Values estimated by a neural network for known or invented materials (not simulated directly).

[ML-r2SCAN+rVV10] In2S2Se2Sr (P1, No. 1): Debye temp. (from avg. phonon frequency) = 294 K
[ML-r²SCAN] ordered Y2Ga3Si0.5Ge0.5 (Pmm2, No. 25): Debye temp. (from avg. phonon frequency) = 306 K
[ML-r2SCAN+U] CoO4Ta (I4_1md, No. 109): Debye temp. (from avg. phonon frequency) = 782 K
[ML-r²SCAN] Au5Ba2S6Zr (C2/m, No. 12): Debye temp. (from avg. phonon frequency) = 289 K
[ML-r²SCAN] Ca2NF (calcium nitride fluoride) (R-3m, No. 166): Debye temp. (from avg. phonon frequency) = 499 K
[ML-r²SCAN] Lu2O4Pd (P2_1/c, No. 14): Debye temp. (from avg. phonon frequency) = 600 K
[ML-r²SCAN] HgS (Pm-3m): Debye temp. (from avg. phonon frequency) = 238 K
[ML-r²SCAN] ordered MgSnAs0.5P1.5 (C2, No. 5): Debye temp. (from avg. phonon frequency) = 417 K
[ML-r2SCAN+U] CuNiO4V (P4_122, No. 91): Debye temp. (from avg. phonon frequency) = 673 K
[ML-r2SCAN+U] CoSiF6 (cobalt silicofluoride) (R-3, No. 148): Debye temp. (from avg. phonon frequency) = 714 K
[ML-r2SCAN+rVV10] NSbSr3 (Pm-3m, No. 221): Debye temp. (from avg. phonon frequency) = 288 K
[ML-r2SCAN+rVV10] Na2O2Pt (Immm, No. 71): Debye temp. (from avg. phonon frequency) = 554 K